ML-r2SCAN gives rhombohedral Si₁₅Sn₉Ge₁₀Ru₆ in R3̄, #148 an E_form of 0.0 eV atom⁻¹.
ML-r2SCAN gives Ti2ReB6 in Pbam a plasma frequency of 3.7 eV.
ML-r2SCAN gives a neutral vacant oxygen site in monoclinic Ca₂PtZrO₆ in P2₁/c, #14 (at the O-rich extreme) an E_f of 3.6 eV.
ML-HSE06 predicts that tin-site antimony in stannite copper magnesium tin sulfide (remark: further charges may be stable) has an ε(0/+) − Ev of 0.8 eV.
ML-r2SCAN gives rhombohedral AgIrF₆(112̄0) surface in R3̄, #148 a surface energy per unit area of 0.2 J m⁻².
ML-r2SCAN predicts that orthorhombic Zr₆Ir₅Pt in Immm, #71 has an E_form of -0.9 eV atom⁻¹.
ML-HSE06 gives monoclinic Li₃Zn₂Be₈B₃O₁₆ in Pc, #7 an estimated band gap of 7.2 eV.
ML-PBEsol predicts that monoclinic LaCoSi₃(001) surface in C2/m, #12 has a surface energy per unit area of 1.3 J m⁻².
ML-r2SCAN predicts that monoclinic AgCu₂Se₃ in Cc, #9 has a B0 of 68 GPa.
ML-HSE06 predicts that rhombohedral Pb₂TeI₂ in R3̄m, #166 has an estimated band gap of 1.9 eV.
ML-r2SCAN predicts that HfLa/Al₂O₃, with 2 interfacial O atoms per nm² (remark: a learned potential made the glass; this method failed a lab check) has an effective work function (EWF) of 3.3 eV.
ML-r2SCAN+U+rVV10 gives monoclinic FeGa₂Cl₈ in C2/m, #12 an estimated band gap of 3.0 eV.
ML-r2SCAN gives cubic K₄ZnGa₁₂P₁₀ in I4̄3m, #217 an estimated band gap of 1.2 eV.
ML-r2SCAN predicts that cubic Rb₂LiBiO₃(100) surface in P2₁3, #198 has a surface energy per unit area of 0.3 J m⁻².
ML-r2SCAN gives cubic MnRh₃ in Pm3̄m, #221 a shear modulus of 115 GPa.
ML-r2SCAN gives K2CdSeO in P21/c a B0 of 29 GPa.
ML-r2SCAN predicts that RbSr2NpO6 in P21/c has a hole mass of 4 m_0.
an ML model of the study of a defect (r2SCAN, against HSE06's band edges) predicts that interstitial nitrogen in tetragonal Ga₃AlP₄ in I4̄2m, #121 (remark: further charges may be stable) has a formation energy of the defect with the Fermi level at mid-gap, under growth conditions that favour it of 3.5 eV.
ML-r2SCAN with HSE06's shift predicts that non-crystalline Si₀.₅₉Ba₀.₂₈Mg₀.₁₃O₀.₈₈N₀.₄₇₄ (remark: a learned potential made the glass; this method failed a lab check) has an estimated Tauc gap of 4.6 eV.
ML-r2SCAN predicts that cubic Ag₃B₇O₁₃Cl in F4̄3c, #219 has an estimated band gap of 0.4 eV.
ML-HSE06 predicts that tetragonal KYMo₂O₈ in I4̄, #82 has a high-frequency dielectric constant of 3.7.
ML-DD-RSH-CAM gives a vacant silver site in tetragonal AgIn₂PS₂ in I4̄m2, #119 (remark: further charges may be stable) an ε(-/0) − Ev of 0.1 eV.
ML-r2SCAN+rVV10 predicts that non-crystalline 35.1Al₂O₃-37.8HfO₂-27ZrO₂ (mol%) (remark: a learned potential made the glass) has a mass density (ρ) of 5.8 g/cc.
ML-HSE06 with spin–orbit coupling predicts that In0.75Al0.25P/GaAs0.5625P0.4375 on AlP0.875Sb0.125(001) (remark: this method failed a lab check) has an Ev(In₀.₇₅Al₀.₂₅P) - Ev(GaAs₀.₅₆₂₅P₀.₄₃₇₅) of -0.2 eV.